Formula; Space group; Theory; Fröhlich coupling constant α for electrons
monoclinic Li3Ba2TaN4; C2/c; ML-DFT-r2SCAN; 2.81
trigonal Ba6CaTa4CdO18; P-3m1; ML-DFT-r2SCAN; 3.9
monoclinic Ag2CaIn2S5; Cm; ML-DFT-r2SCAN; 0.67
trigonal SrPtTeO6; P312; ML-DFT-r2SCAN; 3.8
hexagonal Tb(OH)3; P6_3/m; ML-DFT-r2SCAN; 2.80
monoclinic YSnF7; P2_1; ML-DFT-r2SCAN; 4.9
AgPb4O4Br; P1; ML-r2SCAN+rVV10 and r2SCAN; 2.13
cubic KHgF3; Pm-3m; ML-DFT-r2SCAN; 4.5
monoclinic Ba3Er2O5Te; P2_1/m; ML-DFT-r2SCAN; 2.59
tetragonal KNdTiO4; P4/nmm; ML-DFT-r2SCAN; 3.37
BaZr(BO3)2; R-3; ML-DFT-r2SCAN; 5.2
monoclinic Cs2Cu3O4; C2/c; ML-DFT-r2SCAN; 5.9
hexagonal TiSn3Se8; P-6m2; ML-r2SCAN+rVV10 and r2SCAN; 0.70
orthorhombic La2Dy9TlO18; Cmc2_1; ML-DFT-r2SCAN; 2.64
orthorhombic Ba2HgAs2; Ibam; ML-r2SCAN+rVV10 and r2SCAN; 0.87
monoclinic ZrO3; P2_1/m; ML-r2SCAN+rVV10 and r2SCAN; 2.67
orthorhombic LuTaO4; Pnna; ML-DFT-r2SCAN; 3.8
monoclinic SbVO5; P2_1/c; ML-DFT-r2SCAN; 2.62
monoclinic SrCaLaBiO6; Pc; ML-DFT-r2SCAN; 2.68
monoclinic LiVF6; C2/m; ML-DFT-r2SCAN; 13.2
Cs2Cr2O7; C2/c; ML-DFT-r2SCAN; 16.9
tetragonal CsSr4As3; P4/mmm; ML-r2SCAN+rVV10 and r2SCAN; 1.64
LiAlP4O12; Pbcn; ML-DFT-r2SCAN; 2.07
monoclinic K2Zn3O4; C2/c; ML-DFT-r2SCAN; 1.76
AgZn2InS4; P-4; ML-DFT-r2SCAN; 0.47
cubic LaGa2AlO6; Im-3m; ML-DFT-r2SCAN; 1.92
orthorhombic Ga2Se2S; Imm2; ML-r2SCAN+rVV10 and r2SCAN; 0.55
trigonal MoAs2Te2; P3m1; ML-r2SCAN+rVV10 and r2SCAN; 0.085
tetragonal Ba3Sr3ScPO10; I4/m; ML-DFT-r2SCAN; 3.19
trigonal MnW2O8; P-3m1; ML-r2SCAN+rVV10 and r2SCAN; 2.38
tetragonal RbPO2N2H4; P4_32_12; ML-DFT-r2SCAN; 3.07
CaYBiS4; P2/m; ML-r2SCAN+rVV10 and r2SCAN; 1.64